Estimated by a model fitted to DFT

{"formula": "α-Al2O3", "case": "beryllium atom occupying an aluminum site paired with a copper interstitial", "xc": "ML-predicted HSE06", "remark": "shallow levels aren't counted", "transition level above valence band (0/-2) [eV]": 7.64}
{"formula": "BeO", "sg": "P63mc", "case": "N migration by the interstitial mechanism, wurtzite, charge +1", "xc": "ML-predicted r2SCAN", "energy barrier for diffusion (excluding formation) [eV]": 2.16}
{"formula": "SiGe, ordered as zinc blende (the real alloy is random)", "case": "Pt replacing a Ge atom beside P substituting for Ge", "xc": "ML-HSE06", "binding energy when E_F lies at mid-gap [eV]": 0.32}
{"formula": "m-HfO2", "case": "interstitial K paired with one In atom in place of a host Hf atom at nearest-neighbour distance", "xc": "ML-predicted HSE06", "binding energy (positive if they attract) (In_Hf(-1) + K_i(+1) → In_Hf–K_i(0)) [eV]": 0.54}